Surrogate-model predictions for possibly hypothetical materials (not first-principles results).

Within ML-r²SCAN+U, Mn2(SeO3)(OH)2 (Pnma, no. 62) is found to have an estimated band gap of 3.4 eV.
Within ML-DFT-r2SCAN, amorphous ZrO2 covered by Sb3Ca (remark: a learned potential made the glass; this method failed a lab check) is found to have an effective work function of 3.8 eV.
PbCrTeO6 (C2, no. 5) was studied in ML-DFT-r2SCAN, where its static dielectric constant equals 23.
AuIn5S8 (P-1, no. 2) was studied in ML-DFT-HSE06, where its electronic permittivity equals 7.1.